compound & symmetry & theory & result \\
\hline
Y2CoGe2 & C2/m & ML-r2SCAN & plasma frequency ω_p 1.8 eV \\
Au3CaSi & Cmcm, no. 63 & ML-r2SCAN & plasma frequency ω_p 4.5 eV \\
AlZn2In2Ir2Au & Cmcm & ML-r2SCAN & plasma frequency ω_p 5.0 eV \\
Al3Cr3Ga & C2/m, no. 12 & ML-r2SCAN & Drude plasma frequency calculated with r2SCAN 2.0 eV \\
Ca2Au3In2 & R-3m, no. 166 & ML-r2SCAN & plasma frequency ω_p 4.6 eV \\
Y2Ga3Al5 & I4/mmm, no. 139 & ML-r2SCAN & plasma frequency ω_p 4.8 eV \\
Hf5ZrN3 & C2/m, no. 12 & ML-r2SCAN & plasma frequency ω_p 3.4 eV \\
MgNbZn2Sn4 & R3m, no. 160 & ML-r2SCAN & plasma frequency ω_p 4.0 eV \\
BaIrGa2 & Cmcm, no. 63 & ML-r2SCAN & plasma frequency ω_p 4.0 eV \\
YAlCo2Re4 & Fmm2, no. 42 & ML-r2SCAN & plasma frequency ω_p 2.6 eV \\
TiTa2Fe2GeC3 & P4/mmm, no. 123 & ML-r2SCAN & plasma frequency ω_p 2.7 eV \\
K3Ag2NiCl9 & I-43m, no. 217 & ML-r2SCAN+U+rVV10 & plasma frequency ω_p 1.9 eV \\
VMo12W & I4/mmm, no. 139 & ML-r2SCAN & plasma frequency ω_p 7.1 eV \\
Ti2AlSi3 & Amm2, no. 38 & ML-r2SCAN & Drude plasma frequency calculated with r2SCAN 3.3 eV \\
ScZr2Ga2 & P4/mbm, no. 127 & ML-r2SCAN & plasma frequency ω_p 2.8 eV \\
CaRu2Si2 & I4/mmm & ML-r2SCAN, from the Fermi surface & direction-averaged plasma frequency 3.3 eV \\